- TiAl2Nb2 (C2/m): ML-r²SCAN predicted energy band gap 0.00 eV
- trigonal PbHf₂O₆ (P3̄1m): ML-r2SCAN+rVV10 predicted energy band gap 1.69 eV
- triclinic LiAg₇Cd₄C₄S₁₆ (P1): ML-r2SCANh predicted energy band gap 2.38 eV
- AgMg4Rh (Pmma): ML-r²SCAN predicted energy band gap 0.00 eV